Surrogate-model predictions

α-Al2O3, Ru(i) in the +4 charge state
functional: estimated r2SCAN
rate-limiting migration barrier: 4.63 eV

GeO2 [P42/mnm], B atom at an interstitial site [+3], rutile
functional: estimated r2SCAN
migration energy: 1.04 eV

Y2O3 [Ia-3], mobile interstitial As [+1], bixbyite
functional: surrogate r2SCAN
energy barrier for diffusion (excluding formation): 1.02 eV

zinc-blende InP, mobile interstitial Ru [+3]
functional: estimated r2SCAN
migration barrier: 1.53 eV

zinc-blende CdTe, Cu(i) [0]
functional: ML-HSE06
migration enthalpy: 0.36 eV

zinc-blende AlAs, interstitially diffusing Cd, q = +2
functional: ML-estimated HSE06
migration energy: 0.69 eV

SiC [F-43m], vacancy-mediated O diffusion, 3C, on C's site, paired with a vacancy of C, charge -2
functional: ML-HSE06
rate-limiting migration barrier: 3.88 eV

bulk 2H-WS2, mobile interstitial As [+1]
functional: surrogate r2SCAN
rate-limiting migration barrier: 0.95 eV